Machine-learning estimates, not calculations

monoclinic HfO2, Se_O-Na_i complex by ML-predicted HSE06 → pair binding energy at total charge +5 -0.56 eV
4H-SiC, O substituting for Si next to the Ga-on-Si substitution by ML-estimated HSE06 → association energy for Ga_Si(-1) + O_Si(+2) → Ga_Si–O_Si(+1) 1.18 eV